Na2MnSnTe2S2 (C2) by ML-r2SCAN+rVV10 -> incompressibility 25.0 GPa
PtAlB (Pnma) by ML-r2SCAN meta-GGA -> incompressibility 192 GPa